Estimated by a model fitted to DFT

estimated HSE06 run on rutile TiO2, one Zn atom in place of a host Ti atom and the Ti monovacancy side by side finished: complex binding energy, Zn_Ti(-2) + v_Ti(-4) → Zn_Ti–v_Ti(-6) = -0.42 eV
ML-HSE06 run on monoclinic HfO2 (P21/c), first-neighbour pair formed by a single O interstitial and As at a site normally held by Hf (remark: shallow levels aren't counted) finished: transition level above valence band (-3/-5) = 5.32 eV
ML-predicted HSE06 run on cubic Sc2O3 (Ia-3), Mn_Sc-Sn_Sc pair (remark: shallow levels aren't counted) finished: position of the +2/+1 level above the VBM = 1.59 eV
ML-estimated HSE06 run on rutile GeO2, substitutional Zr on the Ge site paired with N occupying one O site at nearest-neighbour distance finished: fixed-charge binding energy for N_O(0) + Zr_Ge(0) → N_O–Zr_Ge(0) = -0.27 eV
ML-predicted r2SCAN run on NiSi2, W on Ni moving with a neighbouring V_Ni, fluorite-type finished: kinetic barrier to long-range diffusion = 3.21 eV
ML-estimated HSE06 run on 4H-SiC (P63mc), O_C substitutional defect paired with interstitial Co at nearest-neighbour distance finished: binding energy of the neutral pair = 1.46 eV
ML-HSE06 run on monoclinic ZrO2, substitutional Ba on the Zr sublattice next to a W_Zr substitution finished: binding energy evaluated at mid-gap = 1.21 eV
ML-HSE06 run on HfZrO4 (Pc), one Ca atom in place of a host Hf atom with Ge substituting for Zr as its nearest neighbour, an ordered alloy finished: pair binding energy (Ca_Hf(-2) + Ge_Zr(-2) → Ca_Hf–Ge_Zr(-4)) = -0.32 eV
surrogate HSE06 run on Al2O3 (R-3c), Fe(i), q = +1, corundum finished: migration barrier = 2.67 eV
ML-estimated r2SCAN run on Si, Ni on Si moving with a neighbouring V_Si, q = 0, diamond-cubic finished: long-range migration barrier = 1.21 eV
ML-estimated HSE06 run on alpha-quartz SiO2 (P3221), empty Si lattice site immediately neighbouring a single F interstitial finished: binding energy (positive if they attract) (v_Si(-2) + F_i(-1) → v_Si–F_i(-3)) = 0.16 eV
surrogate HSE06 run on β-Ga2O3, first-neighbour pair formed by an interstitial Li atom and one C atom in an interstitial position finished: binding energy of the complex formed via C_i(0) + Li_i(+1) → C_i–Li_i(+1) = 0.44 eV
ML-estimated HSE06 run on zinc-blende ZnSe, nearest-neighbor pair of a Zn vacancy and substitutional Sc on the Zn sublattice (remark: shallow levels aren't counted) finished: transition level above valence band (+1/0) = 0.32 eV
ML-HSE06 run on zinc-blende InP, B substituting for In next to Si at an In site finished: E_B (neutral) = -0.09 eV
estimated HSE06 run on β-Si3N4, O_N-Zr_Si complex finished: binding energy (positive if they attract) (between neutral defects) = 1.13 eV
ML-predicted HSE06 run on zinc-blende SiGe (F-43m), F_Ge-P_Si complex, an ordered alloy finished: complex binding energy, F_Ge(-1) + P_Si(+1) → F_Ge–P_Si(0) = 1.41 eV
surrogate HSE06 run on cuprite Cu2O, Ti on Cu's site next to interstitial Fe finished: energy released by the reaction Ti_Cu(0) + Fe_i(0) → Ti_Cu–Fe_i(0) = 0.7 eV
ML-HSE06 run on wurtzite GaN (P63mc), Ga vacancy next to interstitial Ni finished: binding energy in the neutral charge state = 3.96 eV
surrogate HSE06 run on ceria (CeO2) (Fm-3m), Be atom occupying a Ce site next to Mg replacing a Ce atom finished: binding energy (positive if they attract) (Be_Ce(+1) + Mg_Ce(+1) → Be_Ce–Mg_Ce(+2)) = 1 eV
ML-predicted HSE06 run on hafnon (HfSiO4), Ti at a Si site beside Ta in place of one Si atom (remark: shallow levels aren't counted) finished: 0/-1 thermodynamic level (from VBM) = 5.66 eV
ML-estimated HSE06 run on bixbyite In2O3 (Ia-3), Be_In-F_O complex (remark: shallow levels aren't counted) finished: (+1/0) level measured from the valence band maximum = 0.75 eV
ML-predicted HSE06 run on C (Fd-3m), complex of F at an interstitial site and the Cu interstitial at nearest-neighbour separation finished: complex binding energy, Cu_i(0) + F_i(-1) → Cu_i–F_i(-1) = 0.62 eV
estimated HSE06 run on hexagonal La2O3 (P-3m1), Fe atom at an interstitial site beside Mg in place of one La atom finished: association energy for Mg_La(-1) + Fe_i(+2) → Mg_La–Fe_i(+1) = 1.04 eV
estimated HSE06 run on 3C-GaP, Ni_Ga-O_i pair finished: energy lowering upon pairing, Ni_Ga(0) + O_i(0) → Ni_Ga–O_i(0) = 0.27 eV